Estimates for ideal, clean interfaces

- CoPt(001) grown on TaRuSb(110): estimated r2SCAN+rVV10 (remark: this method failed a lab check: work of separation) ideal work of separation (W_sep) 3.86 J/m²
- Ag2F(01-11) grown on CuAl(001): estimated r2SCAN+rVV10 ideal work of separation (W_sep) 2.22 J/m²
- IrO2(100) grown on HfIr3(110): estimated r2SCAN+rVV10 ideal work of separation (W_sep) 3.68 J/m²
- NbRu(101) grown on Mo2N(001): estimated r2SCAN+rVV10 ideal work of separation (W_sep) 4.43 J/m²
- Ti2AlC(0001) grown on GdScO3(100): estimated r2SCAN+rVV10 (remark: this method failed a lab check: work of separation) ideal work of separation (W_sep) 2.73 J/m²
- R-3c Al2O3(01-12) on P2/c InNbO4(010): estimated r2SCAN+rVV10 ideal work of separation (W_sep) 2.28 J/m²
- Hf(0001) in contact with CaTiO3(001): estimated r2SCAN+rVV10 (remark: this method failed a lab check: a work of adhesion's change between two substrates) separation work 2.46 J/m²
- HoAs(100) grown on Bi2In4S9(100): estimated r2SCAN+rVV10 (remark: this method failed a lab check: work of separation) ideal work of separation (W_sep) 0.58 J/m²
- Cmc21 Sr2Nb2O7(010) on Fm-3m SrF2(110): estimated r2SCAN+rVV10 ideal work of separation (W_sep) 1.29 J/m²
- LaCuO3(01-12) grown on CoGa(110): estimated r2SCAN+rVV10 ideal work of separation (W_sep) 3.24 J/m²
- fcc Co(111) grown on ZnO(0001)B: estimated r2SCAN+rVV10 (remark: this method failed a lab check: work of separation) ideal work of separation (W_sep) 2.09 J/m²
- CuAl(11-2) grown on Dy(10-11): estimated r2SCAN+rVV10 ideal work of separation (W_sep) 2.77 J/m²
- Pd4Se(100) grown on CoSn2(110): estimated r2SCAN+rVV10 ideal work of separation (W_sep) 3.07 J/m²
- Hf5Ge3(10-10) grown on CoAl(110): estimated r2SCAN+rVV10 ideal work of separation (W_sep) 4.06 J/m²
- Co2FeSi(110) grown on AlF3(10-14): estimated r2SCAN+rVV10 (remark: this method failed a lab check: work of separation) ideal work of separation (W_sep) 0.49 J/m²
- NbIr(101) grown on Ta2C(01-11): estimated r2SCAN+rVV10 ideal work of separation (W_sep) 4.35 J/m²